| crystal | space group | functional | remark | result |
|---|---|---|---|---|
| ε-GaSe(0001) deposited on orthorhombic NdRhO₃(100) | - | ML-r2SCAN+rVV10 with HSE06 band edges | 4f levels left out | band offset CBM(film) − CBM(substrate) -0.55 eV |
| InTaNb3 | Cmcm | ML-DFT-r2SCAN | - | mean imaginary dielectric constant ε₂ due to interband transitions at wavelengths of 800 to 2500 nm 50.2 |